Machine-learning estimates, not calculations

ML-estimated r2SCAN+rVV10 gives P-421c Pd4Se(001) on Fm-3m CoSi2(110) a separation work of 3.85 J m-2. ML-estimated r2SCAN+rVV10 gives a cubic Mg<sub>3</sub>NF<sub>3</sub>(100)/tetragonal Ba<sub>3</sub>In<sub>2</sub>O<sub>6</sub>(001) stack a separation work of 2.07 J m-2. ML-estimated r2SCAN+rVV10 gives a trigonal TiTe<sub>2</sub>(0001)/tetragonal Pt<sub>3</sub>Ge(112) stack a separation work of 1.18 J m-2. ML-estimated r2SCAN+rVV10 gives Pnma ThSe2(100) on P42/mnm TiO2(100) a separation work of 0.42 J m-2. ML-estimated r2SCAN+rVV10 predicts that a NaTl-type LiGa(100)/orthorhombic Ba<sub>2</sub>ZnAs<sub>2</sub>(010) stack (remark: this method failed a lab check: work of separation) has a separation work of 0.79 J m-2. ML-estimated r2SCAN+rVV10 predicts that R-3m LiPb(10-11) on F-43m GaAs(100) (remark: this method failed a lab check: work of separation) has a separation work of 1.26 J m-2. ML-estimated r2SCAN+rVV10 predicts that a cubic HoTl(100)/C15 ZrW<sub>2</sub>(110) stack has a separation work of 3.8 J m-2. ML-estimated r2SCAN+rVV10 predicts that a 1T-PtTe<sub>2</sub>(0001)/cubic NiMnSb(111) stack has a separation work of 1.93 J m-2. ML-estimated r2SCAN+rVV10 gives a bcc K(100)/cubic TiRu(111) stack a separation work of 1.25 J m-2. ML-estimated r2SCAN+rVV10 gives I41/amd Sn(101) on Fd-3m Mg2GeO4(111) (remark: this method failed a lab check: work of separation) a separation work of 1.59 J m-2. ML-estimated r2SCAN+rVV10 gives an α-B<sub>6</sub>O(10-11)/tetragonal BPO<sub>4</sub>(100) stack a separation work of 1.67 J m-2. ML-estimated r2SCAN+rVV10 gives a trigonal CaI<sub>2</sub>(0001)/rhombohedral FeBO<sub>3</sub>(0001) stack a separation work of 0.27 J m-2. ML-estimated r2SCAN+rVV10 predicts that Fm-3m InTe(110) on P21/m MoTe2(001) has a separation work of 0.38 J m-2. ML-estimated r2SCAN+rVV10 predicts that a CsCl-type ThTe(110)/cubic Mo<sub>3</sub>Ge(110) stack has a separation work of 3.33 J m-2. ML-estimated r2SCAN+rVV10 gives Pm-3m TiRe(100) on Cc Cu2SiSe3(010) (remark: this method failed a lab check: work of separation) a separation work of 3.45 J m-2. ML-estimated r2SCAN+rVV10 gives a bcc W(110)/fcc Co(111) stack a separation work of 5.38 J m-2.